Surrogate-model predictions

{"formula": "Li(110) on zinc-blende BN(111)A", "xc": "surrogate r2SCAN+rVV10", "remark": "this method failed a lab check: work of separation", "separation work [J/m²]": 2.27}
{"formula": "Pd7Se4(010) on AuSn(10-10)", "xc": "surrogate r2SCAN+rVV10", "separation work [J/m²]": 1.88}
{"formula": "Fm-3m NbN(100) on P63/mmc Er(10-10)", "xc": "surrogate r2SCAN+rVV10", "separation work [J/m²]": 2.88}
{"formula": "YB6(111) on Al5C3N(0001)", "xc": "surrogate r2SCAN+rVV10", "remark": "this method failed a lab check: work of separation", "separation work [J/m²]": 1.24}
{"formula": "Co(0001)/diamond-structured C(111) stack", "xc": "surrogate r2SCAN+rVV10", "remark": "this method failed its lab check", "ideal work of separation (W_sep) [J/m²]": 2.39}
{"formula": "PdAs2(111) on Bi2Te2S(0001)", "xc": "surrogate r2SCAN+rVV10", "remark": "this method failed a lab check: work of separation", "separation work [J/m²]": 0.78}
{"formula": "Cu3Au(100) on monoclinic HfZrO4(001) [ferroelectric hafnia (100)]", "xc": "surrogate r2SCAN+rVV10", "remark": "this method failed a lab check: work of separation", "separation work [J/m²]": 1.31}
{"formula": "Ti3AlC(100) on TiSi2(111) (Fddd)", "xc": "surrogate r2SCAN+rVV10", "separation work [J/m²]": 3.04}
{"formula": "Tm(0001) on Ru(0001)", "xc": "surrogate r2SCAN+rVV10", "separation work [J/m²]": 4.36}
{"formula": "LaCu2(0001) on TaC(100)", "xc": "surrogate r2SCAN+rVV10", "separation work [J/m²]": 2.33}
{"formula": "HoTl(111) on PtTe(0001)", "xc": "surrogate r2SCAN+rVV10", "separation work [J/m²]": 1.8}
{"formula": "P6/mmm TaB2(10-11) on Fm-3m TaC(100)", "xc": "surrogate r2SCAN+rVV10", "separation work [J/m²]": 2.25}
{"formula": "P21/m Ir4Si5(10-1) on P21/m MoTe2(001)", "xc": "surrogate r2SCAN+rVV10", "separation work [J/m²]": 1.15}
{"formula": "Pa(110) on K2PtCl6(100)", "xc": "surrogate r2SCAN+rVV10", "remark": "this method failed a lab check: work of separation", "separation work [J/m²]": 1.66}
{"formula": "TiB(001) on Ti(0001)", "xc": "surrogate r2SCAN+rVV10", "separation work [J/m²]": 5.49}
{"formula": "Fe(110) on CaWO4(001) (scheelite structure)", "xc": "surrogate r2SCAN+rVV10", "remark": "this method failed a lab check: a work of adhesion's change between two substrates", "ideal work of separation (W_sep) [J/m²]": 1.39}